Estimated by a model fitted to DFT

At the ML-HSE06 level, the nearest-neighbour configuration of a single W atom replacing Hf and the C-on-O substitution in HfO2 (Pca21) (remark: shallow levels aren't counted) shows a ε(+6/+4) referenced to the valence band edge of 2.37 eV.
According to surrogate HSE06, Sn on C's site next to interstitial F in 4H-SiC (remark: shallow levels aren't counted) has a ε(+1/0) referenced to the valence band edge of 1.15 eV.
According to ML-HSE06, the La_B-Si_B complex in bulk hexagonal BN (remark: shallow levels aren't counted) has a +1/0 thermodynamic level (from VBM) of 3.32 eV.
At the ML-estimated HSE06 level, a complex of an extra, interstitial beryllium atom and a N_i interstitial in C (Fd-3m) (remark: shallow levels aren't counted) shows a 0/-1 charge-state transition energy above the VBM of 5 eV.
According to estimated HSE06, the first-neighbour pair formed by one Sb atom in place of a host Zn atom and the Co_i defect in wurtzite ZnO (P63mc) (remark: shallow levels aren't counted) has a thermodynamic charge transition level (+2/+1) from the valence band of 2.22 eV.
According to ML-predicted HSE06, nitrogen in place of one oxygen atom paired with tin on the silicon site in HfSiO4 (I41/amd) (remark: shallow levels aren't counted) has a 0/-1 ionization level above the VBM of 2.6 eV.
At the ML-predicted HSE06 level, the Fe_Ti-Li_i pair in rutile TiO2 (remark: shallow levels aren't counted) shows a transition level above valence band (+3/+2) of 0.21 eV.
At the estimated HSE06 level, the In_Si-N_i pair in diamond cubic Si (Fd-3m) (remark: shallow levels aren't counted) shows a thermodynamic charge transition level (0/-1) from the valence band of 1.12 eV.
At the estimated HSE06 level, a complex of Ba replacing a Ga atom and P replacing a N atom in wurtzite GaN (remark: shallow levels aren't counted) shows a transition level above valence band (+4/+1) of 0.49 eV.
At the surrogate HSE06 level, aluminum at a hafnium site next to beryllium on the hafnium site in HfZrO4 (Pc) (an ordered alloy) (remark: shallow levels aren't counted) shows a location of ε(-1/-3) above the valence band edge of 1.81 eV.
According to ML-HSE06 hybrid DFT, interstitial manganese complexed with interstitial vanadium in AlN (remark: shallow levels aren't counted) has a (2+/+) CTL above the VBM of 2.91 eV.
At the estimated HSE06 level, beryllium at a silicon site paired with calcium on the silicon site in β-Si3N4 (remark: shallow levels aren't counted) shows a +1/0 level, VBM-referenced of 0.31 eV.